{"compound": "W(110)/OsB₂(210) (ruthenium diboride structure) interface", "method": "ML-r2SCAN+rVV10", "remark": "this method failed a lab check", "work of adhesion (at most twice the metal's surface energy) [J/m²]": 4.62}
{"compound": "Pd(001)/Ta₂Si(112) (CuAl2 structure) interface", "method": "ML-r2SCAN+rVV10", "remark": "this method failed a lab check", "work of adhesion (at most twice the metal's surface energy) [J/m²]": 4.19}
{"compound": "La(111)/GaN(11−20) (wurtzite structure) interface", "method": "ML-r2SCAN+rVV10", "remark": "this method failed a lab check", "work of adhesion (at most twice the metal's surface energy) [J/m²]": 1.75}
{"compound": "Ta(110)/PtSi(011) (MnP structure) interface", "method": "ML-r2SCAN+rVV10", "remark": "this method failed a lab check", "work of adhesion (at most twice the metal's surface energy) [J/m²]": 3.81}
{"compound": "RuAl(110)/Nb₂C(01−12) (anti-CdI2 structure) interface", "method": "ML-r2SCAN+rVV10", "remark": "this method failed a lab check", "work of adhesion (at most twice the metal's surface energy) [J/m²]": 3.74}
{"compound": "Pb(111)/MoN(0001) (δ-MoN structure) interface", "method": "ML-r2SCAN+rVV10", "remark": "this method failed a lab check", "work of adhesion (at most twice the metal's surface energy) [J/m²]": 0.95}
{"compound": "Zr(0001) on Mo-ended Mo2B(001) (CuAl2 structure)", "method": "ML-r2SCAN+rVV10", "remark": "this method failed a lab check", "work of adhesion (at most twice the metal's surface energy) [J/m²]": 3.85}
{"compound": "Pt₃Sn(111)/ReO₃(110) (rhenium trioxide structure) interface", "method": "ML-r2SCAN+rVV10", "remark": "this method failed a lab check", "work of adhesion (at most twice the metal's surface energy) [J/m²]": 0.63}
{"compound": "RuAl(110)/NiGe(111) (MnP structure) interface", "method": "ML-r2SCAN+rVV10", "remark": "this method failed a lab check", "work of adhesion (at most twice the metal's surface energy) [J/m²]": 3.33}
{"compound": "K(110)/TaN-terminated TaN(0001) (ε-TaN structure) interface", "method": "ML-r2SCAN+rVV10", "remark": "this method failed a lab check", "work of adhesion (at most twice the metal's surface energy) [J/m²]": 0.263}
{"compound": "Sb(0001) on TaC(001) (rock salt structure)", "method": "ML-r2SCAN+rVV10", "remark": "this method failed a lab check", "work of adhesion (at most twice the metal's surface energy) [J/m²]": 0.60}
{"compound": "Ni(001) on B-ended HfB2(0001) (aluminium diboride structure)", "method": "ML-r2SCAN+rVV10", "remark": "this method failed a lab check", "work of adhesion (at most twice the metal's surface energy) [J/m²]": 5.6}